Estimates for ideal, clean interfaces

Crystal	Method	Remark	Interface separation energy [J/m²]
CaTiO3(100) with an Os(0001) overlayer	ML-estimated r2SCAN+rVV10	this method failed a lab check: a work of adhesion's change between two substrates	1.34